Estimated by a model fitted to DFT

Within ML-predicted r²SCAN+rVV10, P-3m1 ZrTe2(0001) on Fm-3m Rb2PtCl6(111) (remark: this method failed a lab check: work of separation) is found to have a work of separation of 0.24 J/m². Within ML-predicted r²SCAN+rVV10, Pmmn CuTe(001) on P21/c Co2Al9(011) is found to have a work of separation of 0.76 J/m². Nb (110) on Sc$_2$Se$_3$ (001) was studied in ML-predicted r²SCAN+rVV10 (remark: this method failed a lab check: work of separation), where its work of separation equals 1.83 J/m². δ-NbN (100) on Zr$_2$N$_2$S (0001) was studied in ML-predicted r²SCAN+rVV10 (remark: this method failed a lab check: work of separation), where its work of separation equals 2.07 J/m².